Surrogate-model predictions

alpha-quartz SiO2 in P3221, Te on O's site next to Zr on Si's site
functional: surrogate hybrid DFT (HSE06)
E_bind for neutral pair from neutral constituents (energy cost of separating the pair): 0.49 eV

ZnO, Ti_Zn-Be_Zn associate
functional: ML-predicted hybrid DFT (HSE06)
E_bind for Be_Zn⁰ + Ti_Zn²⁺ ⇌ (Be_Zn–Ti_Zn)²⁺ (energy cost of separating the pair): 0.13 eV

cassiterite (SnO₂), Li_Sn-F_O associate
functional: ML-predicted hybrid DFT (HSE06)
E_bind for E_F at the VBM (energy cost of separating the pair): 0.58 eV

BN in F4̄3m, Mnᵢ-Coᵢ associate
functional: ML-predicted hybrid DFT (HSE06)
E_bind for Coᵢ⁰ + Mnᵢ⁰ ⇌ (Coᵢ–Mnᵢ)⁰ (energy cost of separating the pair): 1.65 eV

ZnGaInO₄ in P2/m, Si_Ga-As_In associate, alloy in an ordered configuration
functional: ML-hybrid DFT (HSE06)
remark: shallow levels aren't counted
trap level E_t − E_v (3+/+): 2.23 eV

bulk 2H-MoS₂, diffusion of interstitial P, charge state -1
functional: estimated DFT (r2SCAN)
migration barrier: 1.06 eV

zinc-blende SiC, C_Si-Ag_C associate
functional: ML-estimated hybrid DFT (HSE06)
E_bind for Ag_C⁰ + C_Si⁰ ⇌ (Ag_C–C_Si)⁰ (energy cost of separating the pair): 2.48 eV

wurtzite BeO, vacancy-mediated Zr diffusion on the Be sublattice, charge state -2
functional: estimated DFT (r2SCAN)
migration barrier: 2.44 eV

m-ZrO₂, Ta_Zr-Al_Zr associate
functional: surrogate hybrid DFT (HSE06)
remark: shallow levels aren't counted
trap depth E_c − E_t (0/-): 0.39 eV

monoclinic HfO2 in P21/c, Mo on Hf's site next to interstitial F
functional: ML-predicted hybrid DFT (HSE06)
remark: shallow levels aren't counted
acceptor ionization energy (0/-): 3.54 eV

beta-Si₃N₄ in P6₃/m, Sr_Si-Hf_Si associate
functional: surrogate hybrid DFT (HSE06)
E_bind for Hf_Si⁰ + Sr_Si⁺ ⇌ (Hf_Si–Sr_Si)⁺ (energy cost of separating the pair): 0.51 eV

alpha-Al₂O₃ in R3̄c, Beᵢ-Si_Al associate
functional: estimated hybrid DFT (HSE06)
remark: shallow levels aren't counted
trap level E_t − E_v (-/3-): 7.73 eV

wurtzite AlN in P63mc, As on N's site next to Ga on Al's site
functional: estimated hybrid DFT (HSE06)
E_bind for As_N²⁺ + Ga_Al⁰ ⇌ (As_N–Ga_Al)²⁺ (energy cost of separating the pair): 0.29 eV

cubic Y₂O₃, Niᵢ-Kᵢ associate
functional: ML-hybrid DFT (HSE06)
E_bind for Kᵢ⁺ + Niᵢ⁺ ⇌ (Kᵢ–Niᵢ)²⁺ (energy cost of separating the pair): -0.19 eV

Si₂N₂O in Cmc2₁, V_O-Ta_Si associate
functional: ML-predicted hybrid DFT (HSE06)
E_bind for neutral pair from neutral constituents (energy cost of separating the pair): 1.78 eV

Ga2O3 in C2/m, As migration by the vacancy mechanism, β-phase, on O's site, paired with a vacancy of O, charge -1
functional: ML-estimated DFT (r2SCAN)
migration barrier: 3.6 eV

cubic diamond (C), complex formed by an interstitial vanadium atom and a S substitutional
functional: ML-estimated hybrid DFT (HSE06)
remark: shallow levels aren't counted
acceptor ionization energy (0/-): 4.49 eV

zinc-blende Si₀.₅Ge₀.₅, Oᵢ-Zr_Si associate, alloy in an ordered configuration
functional: ML-estimated hybrid DFT (HSE06)
E_bind for E_F at the VBM (energy cost of separating the pair): 0.41 eV

Ge, Kᵢ-Si_Ge associate
functional: ML-estimated hybrid DFT (HSE06)
E_bind for neutral pair from neutral constituents (energy cost of separating the pair): 0.03 eV

AlAs, Sb_Al-Ge_Al associate
functional: ML-hybrid DFT (HSE06)
E_bind for Ge_Al⁺ + Sb_Al⁺ ⇌ (Ge_Al–Sb_Al)²⁺ (energy cost of separating the pair): -0.28 eV

bixbyite Sc₂O₃, diffusion of interstitial Sb, charge state -1
functional: ML-predicted hybrid DFT (HSE06)
migration barrier: 1.24 eV

GaN, Mo_Ga-K_Ga associate
functional: ML-hybrid DFT (HSE06)
remark: shallow levels aren't counted
acceptor ionization energy (0/-): 2.39 eV

GaSb, diffusion of interstitial Si, charge state 0
functional: ML-DFT (r2SCAN)
migration barrier: 0.65 eV

cuprite Cu₂O, Sc_Cu-F_O associate
functional: estimated hybrid DFT (HSE06)
E_bind for F_O⁻ + Sc_Cu⁺ ⇌ (F_O–Sc_Cu)⁰ (energy cost of separating the pair): 1.05 eV